Learned estimates of DFT results for real and hypothetical materials (not simulated directly).

ML-r2SCAN+rVV10 with HSE06 band edges predicts that Pd(110)/1L PtTe₂ (remark: this method failed a lab check) has an n-type Schottky barrier of 1.04 eV.